Machine-learning estimates, not calculations

Q: What does ML-HSE06 give for the complex formed by Ga substituting for Hf and Sc substituting for Hf in ordered Hf₀.₅Zr₀.₅O₂ (space group Pc, monoclinic) (chemically ordered alloy)?
A: The E_bind (isolated defects minus complex) for neutral pair from neutral constituents is 0.82 eV.

Q: What does estimated HSE06 give for Ge on Al's site next to interstitial Cr in wurtzite AlN (space group P63mc)?
A: The E_bind (isolated defects minus complex) for (Ge_Al-Crᵢ) (q = 0) from Ge_Al (q = 0) + Crᵢ (q = 0) is 1.37 eV.

Q: What does estimated HSE06 give for the complex formed by Se substituting for O and a K interstitial in zincite (ZnO)?
A: The E_bind (isolated defects minus complex) for neutral pair from neutral constituents is 0.14 eV.

Q: What does estimated HSE06 give for the complex formed by Li substituting for Ga and Nb substituting for Ga in wurtzite GaN?
A: The E_bind (isolated defects minus complex) for (Li_Ga-Nb_Ga) (q = -1) from Li_Ga (q = -2) + Nb_Ga (q = +1) is 1.31 eV.

Q: What does ML-estimated HSE06 give for the complex formed by Nb substituting for Zr and Sb substituting for Zr in monoclinic ZrO₂?
A: The E_bind (isolated defects minus complex) for E_F at midgap is -0.05 eV.

Task: estimate the ML-predicted HSE06 result for Ga on Si's site next to interstitial H in α-quartz SiO2 (space group P3221).
Answer: E_bind (isolated defects minus complex) for E_F at the CBM -0.81 eV

Task: estimate the surrogate HSE06 result for the complex formed by Mg substituting for Ga and Si substituting for Ga in indium gallium zinc oxide InGaZnO₄ (space group P2/m, monoclinic) (chemically ordered alloy).
Answer: E_bind (isolated defects minus complex) for neutral pair from neutral constituents 3.08 eV

Q: What does surrogate HSE06 give for the complex formed by a N interstitial and a N interstitial in diamond (C)?
A: The E_bind (isolated defects minus complex) for (Nᵢ-Nᵢ) (q = +2) from Nᵢ (q = +1) + Nᵢ (q = +1) is 2.56 eV.

Q: What does ML-predicted HSE06 give for the complex formed by a Fe interstitial and a Mn interstitial in 4H-SiC?
A: The E_bind (isolated defects minus complex) for (Feᵢ-Mnᵢ) (q = +1) from Feᵢ (q = +1) + Mnᵢ (q = 0) is 0.98 eV.

Task: estimate the estimated HSE06 result for the complex formed by Mn substituting for Ga and Te substituting for O in beta-Ga₂O₃.
Answer: E_bind (isolated defects minus complex) for (Mn_Ga-Te_O) (q = +5) from Mn_Ga (q = +1) + Te_O (q = +4) -0.27 eV

Q: What does ML-predicted HSE06 give for the complex formed by a Co interstitial and an O interstitial in Si-I?
A: The E_bind (isolated defects minus complex) for (Coᵢ-Oᵢ) (q = 0) from Coᵢ (q = 0) + Oᵢ (q = 0) is 0.39 eV.

Task: estimate the estimated HSE06 result for Si on O's site next to a vacancy of Ce in ceria (CeO2) (space group Fm-3m).
Answer: E_bind (isolated defects minus complex) for E_F at midgap 5.88 eV

Q: What does surrogate HSE06 give for the complex formed by S substituting for O and a C interstitial in wurtzite BeO?
A: The E_bind (isolated defects minus complex) for (S_O-Cᵢ) (q = +1) from S_O (q = 0) + Cᵢ (q = +1) is 1.03 eV.

Q: What does surrogate HSE06 give for the complex formed by B substituting for Hf and Be substituting for Hf in monoclinic HfO₂ (space group P2₁/c, monoclinic)?
A: The E_bind (isolated defects minus complex) for neutral pair from neutral constituents is 1.52 eV.

Q: What does estimated HSE06 give for Al on La's site next to Ti on La's site in hexagonal La2O3 (space group P-3m1)?
A: The E_bind (isolated defects minus complex) for neutral pair from neutral constituents is 0.15 eV.

Q: What does ML-HSE06 give for the complex formed by a vacancy on the B sublattice and a Mn interstitial in h-BN?
A: The E_bind (isolated defects minus complex) for (V_B-Mnᵢ) (q = -1) from V_B (q = -2) + Mnᵢ (q = +1) is 6.51 eV.